Estimates, from a fitted model

For each compound: ML-estimated bandgap [eV]; ML-estimated energy of formation [eV/atom]; ML-estimated shear modulus [gigapascals]; ML-estimated Debye temperature [kelvins]; ML-estimated average volume per atom [Å³ per atom]
B0.8Ga0.2N = 5.5, -1.13, 180, 1094, 7.88
TlBO3 = 2.8, -1.74, 46, 350, 11.39
HoScSe3 = 1.3, -2.00, 33, 249, 24.0
CsSrGdSe3 = 3.2, -2.07, 19, 190, 32.5
BaPdS3 = 1.3, -1.15, 16, 220, 23.8
Ga(AgTe)3 = 0.9, -0.24, 12, 143, 27.2
Fm-3m Ba2KIO6 = 3.6, -2.06, 38, 328, 16.09
As2Se2.99S0.01 = 1.9, -0.17, 14, 180, 25.8
Cu0.304Ag0.016Bi2Se3 = 0.66, -0.32, 17, 160, 27.9
Tb2SnSe5 = 0.8, -1.47, 31, 231, 23.9
Ga2Se2S7 = 2.3, -0.41, 11, 214, 24.7
Rb3Rh2S11As (Cc, #9) = 1.7, -0.69, 12, 208, 25.0
Ba9Fe4Se12Cl5 = 1.4, -1.89, 17, 198, 29.5
Cs2SnBr0.42Cl5.58 = 4.3, -1.78, 5.7, 131, 31.3
K3Bi2P3S12 = 2.0, -0.69, 12, 202, 26.0
MgCdSn2Sb4 = 0.38, -0.14, 18, 205, 33.6
Si2SnAs4S11 = 2.2, -0.42, 10, 203, 24.6
BaNdAgTe3 = 1.5, -1.43, 20, 173, 32.7
Pb0.6Sn0.3Se0.7Te0.4 = 0.24, -0.44, 21, 167, 29.9
DyTlSe2 = 1.5, -1.51, 24, 181, 28.5
Li4SrP2 = 2.1, -0.94, 37, 494, 18.17
Cu3Bi2O6 = 1.3, -1.02, 34, 271, 13.30
YAs0.1P0.9O4 = 7.8, -3.33, 64, 554, 12.04
Al0.05Ga1.95O3 = 5.0, -2.29, 80, 563, 10.42
Na2OsO3 = 0.09, -1.53, 43, 380, 11.39
Cd0.6Mg0.4Se = 2.6, -1.01, 15, 201, 27.1
SbPbI0.2Cl0.8O2 = 2.7, -1.35, 21, 197, 19.83
PrCdBrO2 = 3.6, -2.49, 32, 260, 18.43
HfInCuSe4 (I-4, #82) = 1.2, -0.89, 19, 185, 24.6
Bi17P5Pb2Pd3O43 (Cm, #8) = 2.1, -1.58, 27, 246, 14.99
Li2TiSeO6 = 3.6, -2.07, 59, 571, 10.41
VGe24O41 = 3.3, -1.84, 32, 377, 13.80